Estimates, from a fitted model

For each compound: ML-estimated lattice contribution to the thermal conductivity [W/(m K)]; ML-estimated melting temperature [kelvin]; ML-estimated highest phonon frequency [cm⁻¹]; ML-estimated enthalpy of formation [eV atom⁻¹]
Sr4BRuO8 is 1.62, 1753, 1127, -2.72
Sr0.94Fe3.68Co0.32Sb12.08 is 1.59, 1112, 248, -0.19
Pr0.75Nd0.25Co1.78As2 is 3.88, 1586, 275, -0.81
Cr0.3Mn0.7H is 16.7, 1175, 1121, -0.08
Ti4RuBi2 (I4/mcm, #140) is 3.61, 1540, 320, -0.43
Sr6Al3P7 is 1.81, 1670, 409, -1.17
HfZnCu is 5.9, 1381, 243, -0.29
Mn5In2As6 is 3.88, 1170, 243, -0.29
Sc3.52CoMg1.48 is 3.50, 1083, 301, -0.22
InSiS (R-3m, #166) is 9.6, 1125, 459, -0.54
MgTi(CoSb)2 is 3.53, 1380, 312, -0.45
CuGa0.87Al0.13Te2 is 5.7, 1105, 282, -0.37
AgAuSe4 is 1.06, 831, 231, -0.07
Ba2AlBiS5 is 0.80, 1411, 477, -1.58
Tb3GaSe6 is 1.20, 1527, 248, -1.78
La0.25Sc0.75Mn0.93Sb2 is 2.18, 1429, 215, -0.70
ZnRb4GeN8I2 is 1.07, 806, 1507, -0.35
TiGeSe is 7.7, 1652, 285, -0.90
ErNiAs is 4.46, 1761, 207, -1.07
CdFeIn2 is 1.77, 865, 214, 0.01
Cu2Ge5Te5S2 is 1.63, 763, 306, -0.21
PtCoIn is 2.83, 1284, 213, -0.28
SrITe is 0.86, 1086, 167, -1.57
PbSe0.21S0.79 is 1.42, 1317, 84.4, -0.50
Sn0.47Ge0.53Se is 0.98, 868, 217, -0.38
SrPtSb2 is 1.43, 1418, 174, -0.83
Li0.44Na0.56AsSe2 is 0.79, 681, 318, -0.61
Sr0.752Ca0.188Fe4Sb12.08 is 1.58, 1128, 249, -0.19
Nd0.255Tm0.595Fe4Sb12 is 1.09, 1173, 260, -0.19
Sr0.9Sn0.1S is 2.89, 1973, 250, -2.24
Be0.8Zn0.2 is 17.7, 1417, 666, -0.04
In4GeTe7 is 0.83, 895, 210, -0.36